Machine-learning estimates, not calculations

crystal, method, remark, work per unit area to separate the interface into two free surfaces [J m⁻²]
I4/mmm Ba2ZnN2(001) on P-1 Nb2Se9(010), estimated r2SCAN+rVV10, -, 0.82
Im-3m Fe(110) on Cmcm TiSi2(010), estimated r2SCAN+rVV10, -, 4.39
P4/nmm AgLaOS(102)/Pmna PdP₂O₆(010) stack, estimated r2SCAN+rVV10, -, 0.91
Pm-3m LaPd3(111) on R-3c InF3(11-20), estimated r2SCAN+rVV10, this method failed a lab check: work of separation, 1.64